Machine-learning estimates, not calculations

polar orthorhombic hafnium(IV) oxide (space group Pca2$_{1}$), pair made of Nb at the Hf position and B at the Hf position | estimated HSE06 | E$_{bind}$ (energy cost of separating the pair) for (B$_{Hf}$-Nb$_{Hf}$)$^{5-}$ from B$_{Hf}^{3-}$ + Nb$_{Hf}^{2-}$: -0.22 eV
4H-carborundum, pair made of an interstitial H atom and Zn at the C position | ML-predicted HSE06 | E$_{bind}$ (energy cost of separating the pair) for Fermi level in the middle of the gap: 2.29 eV
hexagonal gallium mononitride, pair made of W at the Ga position and Mo at the Ga position | ML-predicted HSE06 (remark: shallow levels aren't counted) | donor level (+/0) above E$_{v}$: 2.73 eV